Surrogate-model predictions

| formula | system | theory | remark | result |
|---|---|---|---|---|
| alpha-quartz SiO2 | Mg-P pair (Mg_Si–P_O) | estimated DFT-HSE06 | - | pairing energy (positive means attraction) for (Mg_Si–P_O)^{-1} from Mg_Si^{-1} + P_O^{0} 3.14 eV |
| m-HfO2 | Ca-N pair (Ca_Hf–N_i) | ML-predicted DFT-HSE06 | shallow levels aren't counted | (+3/+1) defect level above the top of the valence band 0.55 eV |